Surrogate-model predictions

{"compound": "alpha-quartz SiO2", "space_group": "P3221", "system": "Hf substituting for Si beside a Be_Si substitution", "method": "estimated HSE06", "binding energy (attraction positive) for Be_Si(-2) + Hf_Si(0) → Be_Si–Hf_Si(-2) [eV]": 0.26}
{"compound": "litharge-type SnO", "system": "1NN complex of the V_O defect with the Li interstitial", "method": "surrogate HSE06", "binding energy of the +1 complex [eV]": 0.54}
{"compound": "β-Ga2O3", "system": "Cu_i defect adjacent to Zn occupying one Ga site", "method": "ML-HSE06", "stabilization energy of the pair in Zn_Ga(-1) + Cu_i(+2) → Zn_Ga–Cu_i(+1) [eV]": 1.23}
{"compound": "monoclinic ZrO2", "system": "substitutional Hf on the Zr site next to substitutional In on the Zr site", "method": "surrogate HSE06", "Fermi-level-dependent binding energy at mid-gap [eV]": 0.01}